## crystalline Zn on a-Al₂O₃
ML-r²SCAN results
remark: a learned potential made the glass
work of separation W_sep without relaxation: 0.62 J m⁻²

## Ca₆In₂N(100) surface [Fm3̄m, #225]
ML-r²SCAN results
γ_surf: 0.67 J m⁻²

## Ag47InS24 [Amm2, orthorhombic], Nd substituting for Ag, in the growth regime where the defect forms most readily
ML-r2SCAN+rVV10 with HSE06 band edges results
remark: further charges may be stable
defect formation energy at mid-gap: 1.80 eV

## P63/mmc MnAs(10-10) on I41/amd LuPO4(100)
ML-r2SCAN+rVV10 results
remark: this method failed a lab check
work of separation W_sep: 0.50 J m⁻²

## Rb₂ScPuS₄ [P2/m, #10]
ML-r2SCAN+rVV10 results
electron band mass: 9.8 m_0

## SiO₂-La₂O₃-Al₂O₃ glass (29.2 mol% La₂O₃ and 9.7 mol% Al₂O₃, balance SiO₂)
ML-r²SCAN results
remark: a learned potential made the glass
formation energy: -3.34 eV/atom

## Li₆H₇C₆Cl₃ [P1̄, #2]
ML-r2SCAN+rVV10 results
mh*: 2.70 m_0

## P6/mmm YSi₂(112̄0)/Pnma YCuS₂(101), coincidence cell 4
ML-r2SCAN+rVV10 with HSE06 band edges results
remark: this method failed a lab check
Schottky barrier to the conduction band: 0.82 eV

## amorphous Si96Mg4 oxide
ML-HSE results
remark: a learned potential made the glass
estimated electronic gap counting tail states: 6.13 eV

## CaSi₇P₁₀ [P1, #1], Li substitutional on Ca (LiCa)
ML-DD-RSH-CAM results
remark: further charges may be stable
ε(+/0) − Ev: 0.28 eV

## crystalline NbScN₂ on a-ZrO₂, with 7 interfacial O atoms per nm²
ML-r²SCAN results
remark: a learned potential made the glass
work of separation W_sep without relaxation: 4.69 J m⁻²

## interface of GaAs₁₋ₓSbₓ (x = 0.5625) with InₓAl₁₋ₓAs (x = 0.5) on In₀.₇₅Al₀.₂₅As(001)
ML-HSE06+SOC results
remark: this method failed a lab check
VBO (GaAs₀.₄₃₇₅Sb₀.₅₆₂₅ − In₀.₅Al₀.₅As): 0.66 eV